Surrogate-model predictions

crystal & space group & case & method & result \\
\hline
wurtzite AlN & P63mc & As substituting for N and the N interstitial on neighbouring sites & surrogate HSE06 & Fermi-level-dependent binding energy at the conduction band's bottom 0.45 eV \\
tungstenite (WS2) & P63/mmc & complex of a single Cd atom replacing W and the C_S substitutional defect at nearest-neighbour separation & estimated HSE06 & binding energy (positive if they attract) (Fermi level at mid-gap) 0.33 eV \\
α-quartz SiO2 & - & Ge_Si-Sr_Si pair & estimated HSE06 & binding energy when E_F lies at the valence band's top 0.29 eV \\
germanium & - & one Zn atom in place of a host Ge atom directly beside B substituting for Ge & ML-predicted HSE06 & neutral-state association energy -0.6 eV \\
cubic InP & F-43m & Be on In's site next to interstitial Fe & surrogate HSE06 & binding energy (positive if they attract) (Be_In(-1) + Fe_i(+2) → Be_In–Fe_i(+1)) 1.11 eV \\
corundum (Al2O3) & - & S_O-Cl_i complex & ML-predicted HSE06 & binding energy of the complex formed via S_O(+2) + Cl_i(+1) → S_O–Cl_i(+3) 0.57 eV \\
cubic Y2O3 & Ia-3 & N_i interstitial next to a Ni atom at an interstitial site & ML-predicted HSE06 & pair binding energy (N_i(-2) + Ni_i(0) → N_i–Ni_i(-2)) 0.62 eV \\
zinc-blende GaAs & - & Li at an interstitial site in the first coordination shell of W at a site normally held by Ga & surrogate HSE06 & binding energy with the Fermi level at the valence band's top -0.78 eV \\